Crystal  Method  Remark  Work of separation per unit area [J/m2]
CuAl₂(110) on top of MgO(100)  ML-r2SCAN+rVV10  this method failed a lab check  0.77
Pm-3m PrHg(110) on I-42d ZnSiAs2(110)  ML-r2SCAN+rVV10  this method failed a lab check  1.83
R-3c GaBO3(10-14) on Cmcm Gd3NbO7(010)  ML-r2SCAN+rVV10  this method failed a lab check  1.28
R-3m LaCuO2(11-20) on P42/mmc PtS(101)  ML-r2SCAN+rVV10  this method failed a lab check  1.09
P21212 Pd7Se4(110) on Cmce CoGe2(201)  ML-r2SCAN+rVV10  this method failed a lab check  2.39
CdSnAs₂(100) on top of CaZnF₄(101)  ML-r2SCAN+rVV10  this method failed a lab check  0.69
CaWO₄(112) on top of NbSb₂(201̄)  ML-r2SCAN+rVV10  this method failed a lab check  0.57
ZnSnP₂(110) on top of KAlF₄(001)  ML-r2SCAN+rVV10  this method failed a lab check  0.14